Estimated by a model fitted to DFT

* carbon (Fd-3m, #227), defect pair of Sc at a substitutional site and Sn at a substitutional site: ML-estimated HSE06 hybrid DFT (remark: shallow levels aren't counted) (0/1-) acceptor level above the valence band 3.99 eV
* m-zirconium dioxide, defect pair of a substitutional Ag impurity at the Zr site and a substitutional Ge impurity at the Zr site: ML-predicted HSE06 hybrid DFT (remark: shallow levels aren't counted) (0/1-) acceptor level above the valence band 0.92 eV
* bixbyite indium(III) oxide, defect pair of a substitutional Li impurity at the In site and F at an interstitial site: estimated HSE06 hybrid DFT (remark: shallow levels aren't counted) (1-/2-) double acceptor level above the valence band 1.66 eV
* hexagonal lanthana (P-3m1, #164), defect pair of a substitutional As impurity at the La site and a substitutional Be impurity at the La site: estimated HSE06 hybrid DFT (remark: shallow levels aren't counted) (1-/3-) transition level above the valence band 3.89 eV
* monoclinic hafnia (P21/c, #14), defect pair of Co at an interstitial site and Cu at an interstitial site: estimated HSE06 hybrid DFT (remark: shallow levels aren't counted) (1-/2-) double acceptor level above the valence band 5.26 eV
* α-stannous oxide (P4/nmm, #129), defect pair of Co at an interstitial site and H at an interstitial site: surrogate HSE06 hybrid DFT (remark: shallow levels aren't counted) (3+/2+) triple donor level above the valence band 0.01 eV
* tetragonal STO, defect pair of a substitutional B impurity at the Ti site and a substitutional Mo impurity at the Sr site: ML-estimated HSE06 hybrid DFT (remark: shallow levels aren't counted) (3+/2+) triple donor level above the valence band 1.42 eV
* wurtzite gallium(III) nitride (P63mc, #186), defect pair of Cr at an interstitial site and Li at an interstitial site: estimated HSE06 hybrid DFT (remark: shallow levels aren't counted) (4+/3+) transition level above the valence band 0.16 eV
* cubic yttria (Ia-3, #206), defect pair of a substitutional Si impurity at the Y site and Fe at an interstitial site: surrogate HSE06 hybrid DFT (remark: shallow levels aren't counted) (4+/3+) transition level above the valence band 1.04 eV
* alpha-quartz silicon dioxide (P3221, #154), defect pair of a substitutional S impurity at the O site and vanadium at an interstitial site: ML-HSE06 hybrid DFT (remark: shallow levels aren't counted) (1+/0) donor level above the valence band 5.36 eV
* 4H-silicon carbide, defect pair of antisite C on the Si sublattice and a substitutional Ti impurity at the C site: surrogate HSE06 hybrid DFT (remark: shallow levels aren't counted) (0/1-) acceptor level above the valence band 2.78 eV
* cubic scandia, defect pair of an O-site vacancy and Cu at an interstitial site: ML-predicted HSE06 hybrid DFT (remark: shallow levels aren't counted) (4+/3+) transition level above the valence band 1.46 eV